Approximate values: calculated results with some random noise added.

The approximate r2SCAN meta-GGA functional places the three-dimensional migration energy for migration of the $\mathrm{Ru_{Nb}}$–$\mathrm{V_{Nb}}$ pair in bcc Nb at 1.71 eV.
With the approximate r2SCAN meta-GGA functional, the three-dimensional migration energy for Ta migration by the interstitial mechanism in ZnS (F-43m, zinc-blende, charge +4, unpaired electrons: 1) (remark: In r2SCAN a form with the displaced host atom further from the guest, or the host further rearranged, lies up to 0.2 eV below the lowest compact form) works out to about 1.3 eV.
If approximate r2SCAN meta-GGA is used for migration of the $\mathrm{S_{O}}$–$\mathrm{V_{O}}$ pair in wurtzite BeO (neutral charge state) (remark: At the highest saddle the closed shell isn't the lowest electronic state), the resulting migration energy barrier E$_m$ parallel to the (0 0 1) plane is about 5.0 eV.
The approximate r2SCAN meta-GGA functional places the migration barrier along [0 0 1] for manganese interstitial migration in rutile GeO$_2$ (3+ charge state, unpaired electrons: 4) at about 0.8 eV.
